Estimated by a model fitted to DFT

ML-estimated r²SCAN+rVV10 run on Pbcn Rh2S3(010) on F-43m CdS(110) finished: work of separation = 0.86 J/m²
ML-estimated r²SCAN+rVV10 run on Fm-3m BaSe(100) on Pbcn AlTaO4(010) finished: work of separation = 1.36 J/m²
ML-estimated r²SCAN+rVV10 run on I4/mmm VNi3(112) on Pnma PbCl2(001) (remark: this method failed a lab check: work of separation) finished: work of separation = 1.2 J/m²
ML-estimated r²SCAN+rVV10 run on Pm-3m Ni3Si(110) on P2_1/m TiS3(001) (remark: this method failed a lab check: work of separation) finished: work of separation = 2.55 J/m²
ML-estimated r²SCAN+rVV10 run on F-43m AlSb(111)A on P-3m1 BaMg2P2(0001) finished: work of separation = 1.27 J/m²
ML-estimated r²SCAN+rVV10 run on P4/nmm AgLaOS(102) on F-43m GaP(100) finished: work of separation = 1 J/m²
ML-estimated r²SCAN+rVV10 run on Cmcm NiB(110) on P4/nmm CaHCl(001) (remark: this method failed a lab check: work of separation) finished: work of separation = 0.61 J/m²
ML-estimated r²SCAN+rVV10 run on Pm-3m YPt3(110) on Pm-3m ScRh3(100) finished: work of separation = 4.4 J/m²
ML-estimated r²SCAN+rVV10 run on I4/mmm Gd2BiO2(101) on Fm-3m Co2FeSi(111) finished: work of separation = 2.24 J/m²
ML-estimated r²SCAN+rVV10 run on P4/nmm ThOTe(001) on I-4 ZnIn2Se4(100) finished: work of separation = 0.23 J/m²
ML-estimated r²SCAN+rVV10 run on Au(111) on Li3PO4(110) (lithiophosphate structure) (remark: this method failed a lab check: a work of adhesion's change between two substrates) finished: work of separation = 0.48 J/m²
ML-estimated r²SCAN+rVV10 run on Cmcm TiSi2(010) on Pm-3m Ca3BiN(100) (remark: this method failed a lab check: work of separation) finished: work of separation = 1.77 J/m²